formula, space group, theory, magnetisation [T]
Sc3CoRu2Sn3, P-62m, ML-r²SCAN, 0.021